Machine-learning estimates, not calculations

ML-r2SCAN+rVV10 predicts that Ba3As2O8 (01-12) [R-3m] deposited on SrP (10-10) [P-62m] has a separation work of 1.2 J/m2. ML-r2SCAN+rVV10 predicts that I41/amd YSi2(101) on I4/mmm La2BiO2(101) has a separation work of 1.8 J/m2. ML-r2SCAN+rVV10 predicts that Sn (110) [I4_1/amd] deposited on KSmS2 (10-11) [R-3m] (remark: this method failed a lab check: work of separation) has a separation work of 0.5 J/m2. ML-r2SCAN+rVV10 gives VIr3 (110) [Pm-3m] deposited on NbIr (110) [P4/mmm] a separation work of 5.7 J/m2. ML-r2SCAN+rVV10 predicts that P-6m2 WC(10-10) on P-62m TaN(10-11) has a separation work of 3.7 J/m2. ML-r2SCAN+rVV10 predicts that P4/mmm TiAl(001) on F-43m VFeSb(110) (remark: this method failed a lab check: work of separation) has a separation work of 4.1 J/m2. ML-r2SCAN+rVV10 predicts that I4/mcm Hf2Si(101) on I-42m NiSi3P4(100) (remark: this method failed a lab check: work of separation) has a separation work of 3.3 J/m2. ML-r2SCAN+rVV10 gives NiGe (001) [Pnma] deposited on Sr2TiO4 (001) [I4/mmm] (remark: this method failed a lab check: work of separation) a separation work of 1 J/m2. ML-r2SCAN+rVV10 predicts that Pmc21 AlGaN2(010) [wurtzite (10-10)] on P-3m1 PtS2(0001) has a separation work of 0.5 J/m2. ML-r2SCAN+rVV10 gives Fm-3m Al(111) on Fm-3m SrCl2(110) (remark: this method failed a lab check: work of separation) a separation work of 0.3 J/m2. ML-r2SCAN+rVV10 predicts that KN3 (001) [I4/mcm] deposited on Cu2CdSiTe4 (001) [I-42m] has a separation work of 0.4 J/m2. ML-r2SCAN+rVV10 gives AlInN2 (010) [Pmc2_1] [wurtzite (10-10)] deposited on Rb2S (111) [Fm-3m] a separation work of 0.7 J/m2.